Machine-learning estimates, not calculations

| formula | symmetry | case | method | remark | result |
|---|---|---|---|---|---|
| cubic Y2O3 | Ia-3 | Se on O's site next to W on Y's site | surrogate HSE06 | - | binding energy (positive if they attract) (between neutral defects) 1.04 eV |
| baddeleyite-type hafnium oxide | - | Ca-on-Hf substitution adjacent to a Ca-on-Hf substitution | surrogate HSE06 | shallow levels aren't counted | transition level above valence band (-2/-4) 2.04 eV |